At the ML-r2SCAN+U and HSE06 level, the magnesium technetium tin oxide Mg₂TcSnO₆ [R3] shows a static dielectric constant of 12.2.

According to ML-DFT-r2SCAN, a (001)-oriented surface of Sc₄GeC₂ [Cmcm] has a WF of 3.23 eV.

According to ML-r2SCAN+U, the thorium manganese copper oxide ThMnCu₄O₈ [P6₃/m] has a formation energy per atom of -1.64 eV atom⁻¹.

According to ML-r2SCAN+rVV10, a neutral Be vacancy (V_Be) in Be₃Te₂S [Imm2] (beryllium-rich environment) has a defect formation energy of 2.80 eV.

According to ML-r2SCAN+rVV10, Ag2ScAlTe4 [I-4] has a formation energy per atom of -0.56 eV atom⁻¹.

At the ML-r2SCAN+U and HSE06 level, the magnesium manganese titanium oxide MgMnTi₃O₈ [R3m] shows a clamped-ion dielectric permittivity ε(∞) of 4.40.

At the ML-r2SCAN+rVV10 level, cubic RuAl(110)/hexagonal BaAgSb(0001), lattice match 2 (remark: this method failed a lab check) shows an interfacial work of separation of 0.97 J m⁻².

According to ML-RPBE, a (111)-oriented surface of magnesium scandium tin boride MgSc₂₀Sn₂B₆ [Fm3̄m] has an E_ads(H) from RPBE of -1.11 eV.